ML-r2SCAN+rVV10 gives Ni3RhTe8 (space group C2/m) an absorptive part of the interband relative permittivity at 0.75 eV of 47. ML-r2SCAN meta-GGA gives CaPt2Ga (space group No. 166) a R at λ = 650 nm of 62 %. ML-r2SCAN meta-GGA gives Nd2Ag(SO4)2(TeO3)2 (space group No. 2) a C33 of 79 GPa. ML-r2SCAN+rVV10 gives Y5Ni2S2 (space group No. 63) a maximum plasma frequency of 2.7 eV.